ML estimates for possibly hypothetical materials (not first-principles results).

an ML model of a dielectric-dependent hybrid + SOC gives PbHfO3/SrHfO3 on K0.5Na0.5Nb0.5Sb0.5O3(001) (remark: this method failed a lab check) an electron barrier from the first layer into the second of 2.03 eV. ML-r²SCAN gives tetragonal K2BeO2 (101) in I4/mmm (from the bulk band edges) an ionization potential of 3.01 eV.